Rough figures, taken from calculations and perturbed at random.

Property: donor ionization energy (+/0); system: the P_Se-O_Se associate in 2H-WSe2 (P63/mmc) (remark: at or just beyond a band edge in HSE06); approximate DFT-HSE06 value: about 1.9 eV.
Applied to Ca migration by the vacancy mechanism in ZnO (P63mc, wurtzite, on Zn's site, paired with a vacancy of Zn, charge -2), approximate DFT-r2SCAN gives the highest solute-jump saddle-point energy Esp as about 0.7 eV.
In this work, the segregation energy from bulk GaAs for an interstitial hydrogen atom at the interface of In0.25Ga0.75As grown on (001)-oriented GaAs (1.56×10¹⁴ per cm²) at the approximate DFT-HSE06 level is -0.08 eV.
The table lists the approximate DFT-r2SCAN highest solute-jump saddle-point energy Esp for vacancy-assisted diffusion of substitutional antimony on silicon sites in 3C-SiC (singly positive, unpaired electrons: 2) as 4.6 eV.
Density functional theory with approximate HSE06 with spin–orbit coupling puts the valence band offset Ev(first layer) − Ev(second layer) for the In0.875Ga0.125Sb/In0.625Al0.375Sb interface, strained to InAs0.3125Sb0.6875 (110) at 0.53 eV.
In this work, the binding energy of the complex (neutral pair from neutral constituents, positive = bound) for Mg on Ti's site next to a vacancy of Sr in tetragonal SrTiO3 (I4/mcm) (remark: sensitive to the host's soft mode; the perfect host can distort, which the reference lacks; the host may rearrange around Mg_Ti–v_Sr(0); the host may rearrange around Mg_Ti(0); the host may rearrange around v_Sr(0)) at the approximate DFT-HSE06 level is 0.6 eV.
According to approximate DFT-r2SCAN, the (2+/+) CTL above the VBM for the N_i-Ge_Ga associate in wurtzite GaN (P63mc) equals about 0.72 eV.
The binding energy of the complex (Li_Zn′ + V_Zn• → (Li_Zn-V_Zn)×, positive = bound) for the V_Zn-Li_Zn associate in wurtzite ZnO (P63mc) (remark: Li_Zn probably holds its hole too weakly here), according to approximate DFT-HSE06, is 0.87 eV.
